tetragonal AlBa8 (#139)
functional: ML-r2SCAN meta-GGA
formation energy per atom: 0.01 eV per atom